A fitted model's guesses for real and hypothetical materials.

compound & space group & theory & formation energy [eV per atom] \\
\hline
monoclinic Eu$_2$PuF$_8$ & C2/m & ML-r2SCAN+rVV10 & -3.9 \\
orthorhombic Pd$_2$SrB & Pmmn & ML-r2SCAN & -0.5 \\
Ta6Hf3Fe3C2 & Imm2 & ML-r2SCAN & -0.3 \\
tetragonal Sn$_3$Mn$_9$O & P4/mmm & ML-r2SCAN & -0.3 \\
tetragonal MoW$_4$Nb$_5$ & P4/mmm & ML-r2SCAN & -0.1 \\
Cd8Zr7MoO24 & P-1 & ML-r2SCAN0 & -2.6 \\
monoclinic SnO$_3$ & P2$_1$/c & ML-HSE06+D3 & -1.1 \\
rhombohedral Sn$_4$GeTe$_5$ & R$\bar{3}$m & ML-r2SCAN+rVV10 & -0.2 \\